Estimates for ideal, clean interfaces

We ran ML-estimated r2SCAN+rVV10 on IrGe4(10-11)/Au(110) and found that its work of separation (WoS) is 2 J/m^2.

We ran ML-estimated r2SCAN+rVV10 on LuPd(111)/Ag(100) and found that its work of separation (WoS) is 2.3 J/m^2.

We ran ML-estimated r2SCAN+rVV10 on HfB2(11-20)/KAlF4(001) (remark: this method failed a lab check: work of separation) and found that its work of separation (WoS) is 0.6 J/m^2.

We ran ML-estimated r2SCAN+rVV10 on LaPt2(111)/Cu2ZnGeSe4(103) (remark: this method failed a lab check: work of separation) and found that its work of separation (WoS) is 1.9 J/m^2.

When Im-3m Mo(111) on P-3m1 Er2O2Se(0001) is calculated with ML-estimated r2SCAN+rVV10 (remark: this method failed a lab check: work of separation), the work of separation (WoS) is 1.9 J/m^2.

We ran ML-estimated r2SCAN+rVV10 on ZnSnF6(01-12)/FeSe2(010) and found that its work of separation (WoS) is 0.6 J/m^2.

We ran ML-estimated r2SCAN+rVV10 on P63/mmc Zr(10-11) on P63/mmc Ti2AlN(0001) and found that its work of separation (WoS) is 3.9 J/m^2.

We ran ML-estimated r2SCAN+rVV10 on the interface between La(111) and CaWO4(001) (scheelite structure) (remark: this method failed a lab check: a work of adhesion's change between two substrates) and found that its interfacial cleavage energy is 1.2 J/m^2.

We ran ML-estimated r2SCAN+rVV10 on I-42d ZnGeAs2(110) on Fm-3m RbCl(110) and found that its work of separation (WoS) is 0.3 J/m^2.

When δ-NbN(100)/K2S(110) is calculated with ML-estimated r2SCAN+rVV10 (remark: this method failed a lab check: work of separation), the work of separation (WoS) is 0.6 J/m^2.

When HfSi2(010)/In(001) is calculated with ML-estimated r2SCAN+rVV10, the work of separation (WoS) is 2 J/m^2.

When P42/mnm SnO2(100) on R-3m KDyS2(10-11) is calculated with ML-estimated r2SCAN+rVV10, the work of separation (WoS) is 0.7 J/m^2.